Surrogate-model predictions

{"compound": "trigonal Ta₂C (0001) on cubic KMgF₃ (100)", "method": "estimated r2SCAN+rVV10", "remark": "this method failed a lab check: work of separation", "interfacial work of separation [J/m2]": 0.9}
{"compound": "cubic Sr₃SnO (110) on cubic GaSb (110)", "method": "estimated r2SCAN+rVV10", "remark": "this method failed a lab check: work of separation", "interfacial work of separation [J/m2]": 0.9}
{"compound": "tetragonal SrGa₄ (103) on hexagonal AuSn (10-10)", "method": "estimated r2SCAN+rVV10", "interfacial work of separation [J/m2]": 1.3}
{"compound": "tetragonal TaMoN (001) on cubic ScPdSb (100)", "method": "estimated r2SCAN+rVV10", "remark": "this method failed a lab check: work of separation", "interfacial work of separation [J/m2]": 1.5}
{"compound": "hexagonal YSi₂ (10-11) on orthorhombic BaZnF₄ (110)", "method": "estimated r2SCAN+rVV10", "remark": "this method failed a lab check: work of separation", "interfacial work of separation [J/m2]": 1}
{"compound": "orthorhombic Ni₂Ge (101) on cubic V (111)", "method": "estimated r2SCAN+rVV10", "interfacial work of separation [J/m2]": 4.8}
{"compound": "Fm-3m CaO(100) on Pnma BaBr2(100)", "method": "estimated r2SCAN+rVV10", "interfacial work of separation [J/m2]": 0.3}
{"compound": "orthorhombic WTe₂ (001) on tetragonal NbBO₄ (100)", "method": "estimated r2SCAN+rVV10", "remark": "this method failed a lab check: work of separation", "interfacial work of separation [J/m2]": 0.3}
{"compound": "hexagonal AuSn (10-10) on cubic ZnTe (100)", "method": "estimated r2SCAN+rVV10", "remark": "this method failed a lab check: work of separation", "interfacial work of separation [J/m2]": 0.6}
{"compound": "rhombohedral PtCoO₂ (11-20) on tetragonal Zr₃GeO₈ (103)", "method": "estimated r2SCAN+rVV10", "remark": "this method failed a lab check: work of separation", "interfacial work of separation [J/m2]": 2}
{"compound": "Pt (111)/VC (001) (rock salt structure)", "method": "estimated r2SCAN+rVV10", "remark": "this method has passed no lab check, and failed one on pairs that react", "interfacial work of separation [J/m2]": 3.1}
{"compound": "hexagonal NdGa₂ (0001) on hexagonal WS₂ (0001)", "method": "estimated r2SCAN+rVV10", "remark": "this method failed a lab check: work of separation", "interfacial work of separation [J/m2]": 1.3}
{"compound": "hexagonal C (0001) on cubic YPtSb (100)", "method": "estimated r2SCAN+rVV10", "remark": "this method failed a lab check: work of separation", "interfacial work of separation [J/m2]": 0.3}
{"compound": "P-62m TaN(11-20) on Im-3m V(110)", "method": "estimated r2SCAN+rVV10", "interfacial work of separation [J/m2]": 5.2}
{"compound": "cubic MgAu (100) on cubic Au (110)", "method": "estimated r2SCAN+rVV10", "interfacial work of separation [J/m2]": 2.8}
{"compound": "orthorhombic Ti₆Ge₅ (010) on rhombohedral Ba₂NF (10-14)", "method": "estimated r2SCAN+rVV10", "remark": "this method failed a lab check: work of separation", "interfacial work of separation [J/m2]": 1.7}
{"compound": "rhombohedral B₆As (0001) on orthorhombic AlGaN₂ (010) [wurtzite (10-10)]", "method": "estimated r2SCAN+rVV10", "interfacial work of separation [J/m2]": 3.7}
{"compound": "cubic Ni (111) on monoclinic Lu₂Si₂O₇ (110)", "method": "estimated r2SCAN+rVV10", "remark": "this method failed a lab check: work of separation", "interfacial work of separation [J/m2]": 1.1}
{"compound": "hexagonal Os (10-11) on tetragonal Ni₂B (110)", "method": "estimated r2SCAN+rVV10", "interfacial work of separation [J/m2]": 5.1}
{"compound": "cubic La₂Sn₂O₇ (100) on tetragonal Sr₄As₂O (001)", "method": "estimated r2SCAN+rVV10", "interfacial work of separation [J/m2]": 2.4}
{"compound": "tetragonal NbAs (001) on monoclinic ZrSe₃ (001)", "method": "estimated r2SCAN+rVV10", "remark": "this method failed a lab check: work of separation", "interfacial work of separation [J/m2]": 2.3}